AgVO₂ (space group P6₃/mmc); ML-DFT (r2SCAN); ρ × λ (worst axis): 177 ×10⁻¹⁶ Ω m²
KAgY₂Br₈ (space group P2/m); ML-r2SCAN+rVV10 shifted to the HSE06 gap; static refractive index n(0): 1.85